Machine-learning estimates, not calculations

1. Bi₁₂GeO₂₀ (100) covered by tetragonal HfO₂ (001): surrogate r²SCAN+rVV10 work of separation (WoS) 1.52 J/m2
2. Pt₂B (0001) covered by Pt₂Si₃ (0001): surrogate r²SCAN+rVV10 work of separation (WoS) 3.38 J/m2
3. HfO₂ (011) (Pbca) covered by Ti₅Si₃ (101̄0): surrogate r²SCAN+rVV10 (remark: this method failed a lab check: work of separation) work of separation (WoS) 2.37 J/m2
4. P63/mmc Ti2AlC(0001) on R-3c NdAlO3(10-14): surrogate r²SCAN+rVV10 (remark: this method failed a lab check: work of separation) work of separation (WoS) 2.68 J/m2
5. CsAu (110) covered by NbAs (101): surrogate r²SCAN+rVV10 (remark: this method failed a lab check: work of separation) work of separation (WoS) 1.07 J/m2
6. Pbcm TlF(001) on R-3m CsICl2(11-20): surrogate r²SCAN+rVV10 work of separation (WoS) 0.26 J/m2
7. BeTe (111)B covered by YGa₂ (112̄0): surrogate r²SCAN+rVV10 (remark: this method failed a lab check: work of separation) work of separation (WoS) 1.22 J/m2
8. LuPO₄ (100) covered by Na (111): surrogate r²SCAN+rVV10 (remark: this method failed a lab check: work of separation) work of separation (WoS) 0.71 J/m2
9. Fm-3m Au(110) on Fm-3m Co2MnSn(111): surrogate r²SCAN+rVV10 work of separation (WoS) 3.16 J/m2
10. CaSc₂O₄ (100) covered by TaB (010): surrogate r²SCAN+rVV10 (remark: this method failed a lab check: work of separation) work of separation (WoS) 1.66 J/m2
11. Y (0001)/V-terminated V₂AlC (0001) interface: surrogate r²SCAN+rVV10 (remark: this method has passed no lab check, and failed one on pairs that react) interfacial cleavage energy 3.2 J/m2
12. Fd-3m ScNi2(100) on Im-3m Nb(100): surrogate r²SCAN+rVV10 work of separation (WoS) 4.5 J/m2
13. GaP (110) covered by Cr₃Si (110): surrogate r²SCAN+rVV10 (remark: this method failed a lab check: work of separation) work of separation (WoS) 3.61 J/m2
14. P4/mbm Nb3B2(110) on Fm-3m Rh2P(111): surrogate r²SCAN+rVV10 work of separation (WoS) 3.84 J/m2
15. Fm-3m Ir(100) on I41/amd NbBO4(110): surrogate r²SCAN+rVV10 (remark: this method failed a lab check: work of separation) work of separation (WoS) 1.61 J/m2
16. TaSe₃ (102̄) covered by Al (110): surrogate r²SCAN+rVV10 work of separation (WoS) 0.96 J/m2